Rough figures, taken from calculations and perturbed at random

approximate HSE06 run on monoclinic HfO2, Nb on Hf's site next to a vacancy of Hf (remark: Nb_Hf–v_Hf(-4) may not be converged; Nb_Hf–v_Hf can rearrange into a lower defect) finished: -3/-4 thermodynamic level (from VBM) = 4.22 eV
approximate HSE06 run on β-Si3N4, Al_Si-H_i complex finished: binding energy for Al_Si(-1) + H_i(-1) → Al_Si–H_i(-2) = -0.35 eV
approximate HSE06 run on c-BN, S substituting for N next to the V_N defect (remark: S_N–v_N(0) can rearrange into a lower defect; S_N–v_N can rearrange into a lower defect; v_N can rearrange into a lower defect) finished: binding energy associated with S_N(+1) + v_N(-1) → S_N–v_N(0) = 2.28 eV
approximate HSE06 run on tetragonal SrTiO3 (I4/mcm), Mg in place of one Ti atom next to a Sr vacancy (remark: sensitive to the host's soft mode; the perfect host can distort, which the reference lacks; Mg_Ti–v_Sr(-4) may not be converged) finished: pair binding energy for a Fermi level at the conduction band's bottom = 0.12 eV
approximate r2SCAN run on YF3, interstitial K atom in charge state +1, orthorhombic finished: migration barrier (along [0 1 0]) = 0.43 eV
approximate HSE06 run on zircon-type ZrSiO4, vacancy of O next to a vacancy of Zr finished: binding energy (positive if they attract) (v_O(+2) + v_Zr(-2) → v_O–v_Zr(0)) = 2.59 eV
approximate HSE06 run on β-Ga2O3, chlorine on the oxygen site paired with germanium at a gallium site finished: binding energy evaluated at mid-gap = -0.58 eV
approximate HSE06 run on Y2O3 (Ia-3), interstitial C diffusion, bixbyite, charge +4 finished: migration barrier (in all three dimensions) = 2.33 eV
approximate HSE06 run on InGaZnO4 (P2/m), Al on the Zn sublattice directly beside F at a site normally held by O, an ordered alloy finished: complex binding energy for total charge +2 = -0.04 eV
approximate HSE06 run on hexagonal La2O3, substitutional Zr on the La sublattice beside F substituting for O (remark: a level of F_O(0) may be missing; a level of Zr_La(0) may be missing) finished: binding energy for all-neutral constituents = 0.52 eV
approximate HSE06 run on silicon, In_Si-O_i pair finished: reaction energy gain for In_Si(0) + O_i(0) → In_Si–O_i(0) = -0.23 eV
approximate HSE06 run on wurtzite GaN (P63mc), P on the N site next to a F interstitial finished: +1/-1 charge-state transition energy above the VBM = 1.4 eV
approximate HSE06 run on quartz (SiO2) (P3221), one C atom in place of a host Si atom and interstitial Cu side by side (remark: the host may rearrange around C_Si–Cu_i(-1); C_Si–Cu_i can rearrange into a lower defect) finished: transition level above valence band (0/-1) = 5.01 eV
approximate HSE06 run on cubic Sc2O3, vacancy left by a missing O atom directly beside N on the O sublattice finished: location of ε(+4/+2) above the valence band edge = 1.68 eV
approximate HSE06 run on HfZrO4 (Pc), F on O's site next to Ta on Hf's site, an ordered alloy (remark: F_O–Ta_Hf(-6) may not be converged; some electrons of F_O–Ta_Hf(-6) may be the host's own) finished: transition level for -2/-6 relative to the VBM = 5.01 eV
approximate HSE06 run on wurtzite BeO, 1NN complex of F occupying one O site with the Li-on-Be substitution finished: location of ε(+1/0) above the valence band edge = -0.04 eV
approximate HSE06 run on diamond (C), Si on C's site next to interstitial H (remark: Si_C–H_i(0) is lower with its parts further apart) finished: binding energy (positive if they attract) (Si_C(0) + H_i(0) → Si_C–H_i(0)) = 0.18 eV
approximate HSE06 run on α-Al2O3, substitutional carbon on the aluminum sublattice paired with titanium replacing an aluminum atom (remark: C_Al–Ti_Al(0) has rearranged away from the named sites) finished: thermodynamic charge transition level (+2/0) from the valence band = 4.3 eV
approximate HSE06 run on 3C-SiC, aluminum substituting for silicon paired with a missing silicon atom (remark: Al_Si–v_Si(+1) can rearrange into a lower defect; Al_Si–v_Si(0) can rearrange into a lower defect; Al_Si–v_Si can rearrange into a lower defect) finished: +1/0 level relative to the VBM = -0.67 eV
approximate HSE06 run on MgO (Fm-3m), Al on Mg's site next to F on O's site finished: binding energy (positive if they attract) (between neutral defects) = 0.49 eV
approximate HSE06 run on zinc-blende GaAs (F-43m), As monovacancy with S at a site normally held by As as its nearest neighbour (remark: the host may rearrange around S_As–v_As(0); S_As–v_As(-1) can rearrange into a lower defect; the host may rearrange around S_As–v_As(-1); S_As–v_As can rearrange into a lower defect) finished: thermodynamic charge transition level (0/-1) from the valence band = 1.09 eV
approximate HSE06 run on bixbyite In2O3 (Ia-3), first-neighbour pair formed by Zr occupying one In site and N substituting for O finished: ε(+2/0) referenced to the valence band edge = 1.03 eV
approximate HSE06 run on monoclinic ZrO2, substitutional Hf on the Zr site adjacent to Cl substituting for O finished: 0/-1 ionization level above the VBM = 5.34 eV
approximate r2SCAN run on Cu (Fm-3m), diffusing He interstitials, fcc finished: migration barrier (in all three dimensions) = 0.11 eV